Machine-learning estimates, not calculations

Crystal & Method & Remark & Work of separation (WoS) [J/m2] \\
\hline
P63/mcm Zr5Al3C(0001) on I222 Ag2BaSnS4(100) & estimated r2SCAN+rVV10 & this method failed a lab check: work of separation & 2.46 \\
orthorhombic Cu$_2$SnTe$_3$(101) deposited on fcc Ni(100) & estimated r2SCAN+rVV10 & - & 2.43 \\